Estimated by a model fitted to DFT

[ML-estimated HSE06] ZrSiO4 (I41/amd), nearest-neighbour pair of the Zn-on-Si substitution and an extra Na atom between lattice sites: complex binding energy, Zn_Si(0) + Na_i(+1) → Zn_Si–Na_i(+1) = 0.51 eV
[ML-predicted HSE06] wurtzite BeO, nearest-neighbour pair of Ge substituting for Be and C occupying one Be site: binding energy of the complex formed via C_Be(+2) + Ge_Be(+2) → C_Be–Ge_Be(+4) = -2.38 eV
[ML-estimated HSE06] Hf0.5Zr0.5O2 in hafnia's polar orthorhombic form, with Hf and Zr in alternate (001) planes, F replacing an O atom next to interstitial Cr: complex binding energy for total charge 0 = 0.4 eV
[ML-estimated r2SCAN] CdTe (F-43m), mobile interstitial Cr with charge 0, zinc-blende: activation energy for migration = 0.51 eV
[ML-predicted HSE06] monoclinic HfO2, 1NN complex of the Nb_Hf substitutional defect with the Fe interstitial: binding energy (positive if they attract) (Fermi level at the host's own trapped hole's level) = -1.2 eV
[ML-HSE06] α-Al2O3, Mg_Al-Li_i pair: fixed-charge binding energy for Mg_Al(+1) + Li_i(+1) → Mg_Al–Li_i(+2) = 0.02 eV
[ML-estimated HSE06] zinc-blende ZnS, Mo substituting for Zn in the first coordination shell of Al on the Zn sublattice: pair binding energy for a Fermi level at mid-gap = -0.05 eV
[ML-predicted r2SCAN] tetragonal SrTiO3, +4 state of interstitial W atoms: migration barrier = 2.56 eV